# ML estimates for materials that may not exist

amorphous Al52Ni33Y11La4 oxynitride with 46% N
functional: ML-r2SCAN
remark: a learned potential made the glass
static dielectric constant: 13.5

amorphous tantalum bismuth aluminum oxide (Bi/(Ta+Bi+Al) = 0.32, Al/(Ta+Bi+Al) = 0.05)
functional: ML-r2SCAN
remark: a learned potential made the glass
static dielectric constant: 21.8

a-Ge–Sb–Se–S (42 at.% Ge, 14 at.% Sb, 19 at.% Se and 25 at.% S)
functional: ML-r2SCAN
remark: a learned potential made the glass
static dielectric constant: 20.5

amorphous Ti39Ta38Fe23 oxide
functional: ML-r2SCAN
remark: a learned potential made the glass
static dielectric constant: 21.7

amorphous Fe68Ga32 oxide
functional: ML-r2SCAN
remark: a learned potential made the glass
static dielectric constant: 13.7

amorphous boron aluminum strontium oxide (Al/(B+Al+Sr) = 0.37, Sr/(B+Al+Sr) = 0.15)
functional: ML-r2SCAN
remark: a learned potential made the glass
static dielectric constant: 6.62

a-SiCaON (26.1 at.% Si, 15.3 at.% Ca, 40.4 at.% O and 18.1 at.% N)
functional: ML-r2SCAN
remark: a learned potential made the glass
static dielectric constant: 9.3

a-ZrYON (25.9 at.% Zr, 14.6 at.% Y, 30.9 at.% O and 28.5 at.% N)
functional: ML-r2SCAN
remark: a learned potential made the glass
static dielectric constant: 25.5

a-SiB (atomic ratio Si:B = 71:29, mass density 2.815 g cm⁻³)
functional: ML-r2SCAN
remark: a learned potential made the glass
static dielectric constant: 22.1

a-Si0.708B0.177N0.115:H (4 at.% H, mass density 2.179 g cm⁻³)
functional: ML-r2SCAN
remark: a learned potential made the glass
static dielectric constant: 16.6

a-LaZrSiON (14.3 at.% La, 13.1 at.% Zr, 12.3 at.% Si, 36.8 at.% O and 23.5 at.% N)
functional: ML-r2SCAN
remark: a learned potential made the glass
static dielectric constant: 21.0

amorphous N42K38P15Na5 oxide
functional: ML-r2SCAN
remark: a learned potential made the glass
static dielectric constant: 7.23

amorphous Sb21Ge79
functional: ML-r2SCAN
remark: a learned potential made the glass
static dielectric constant: 27.2

amorphous Ge30Hf31Zn25Ga14 oxide
functional: ML-r2SCAN
remark: a learned potential made the glass
static dielectric constant: 13.0

amorphous Hf47Al42Sc11 oxynitride with 47% N
functional: ML-r2SCAN
remark: a learned potential made the glass
static dielectric constant: 17.9

a-IGTO (Ga:Sn:In = 45:40:15)
functional: ML-r2SCAN
remark: a learned potential made the glass
static dielectric constant: 13.7